Machine-learning estimates, not calculations

P-3m1 Sb2Te(0001) on Cmcm Al2TiO5(011) | estimated r2SCAN+rVV10 (remark: this method failed a lab check: work of separation) | work of separation 0.2 J/m²
Fm-3m LaSe(100) on P-3m1 CaMg2As2(10-11) | estimated r2SCAN+rVV10 (remark: this method failed a lab check: work of separation) | work of separation 0.88 J/m²
tetragonal Ta3B2 (100) with a tetragonal Co2B (101) overlayer | estimated r2SCAN+rVV10 | work of separation 4.83 J/m²
Rh (001)/B-terminated rhenium diboride-structured ReB2 (0001) | estimated r2SCAN+rVV10 (remark: this method has passed no lab check, and failed one on pairs that react) | work of separation 4.6 J/m²
orthorhombic Ag2BaSnS4 (001) with an orthorhombic BaPd (010) overlayer | estimated r2SCAN+rVV10 (remark: this method failed a lab check: work of separation) | work of separation 1.43 J/m²
cubic Pt (111) with a tetragonal Pt3Ge (101) overlayer | estimated r2SCAN+rVV10 | work of separation 3.62 J/m²
monoclinic BiVO4 (11-1) with a cubic KBr (100) overlayer | estimated r2SCAN+rVV10 | work of separation 0.45 J/m²
orthorhombic Sr3As4 (110) with a cubic LaRh2 (100) overlayer | estimated r2SCAN+rVV10 (remark: this method failed a lab check: work of separation) | work of separation 1.92 J/m²